Rough figures, taken from calculations and perturbed at random

The first-neighbour pair formed by an interstitial Cu atom and one C atom in place of a host O atom in monoclinic HfO2 was studied in approximate HSE06 (remark: a level of C_O–Cu_i may be missing), where its neutral-state association energy equals 3.52 eV.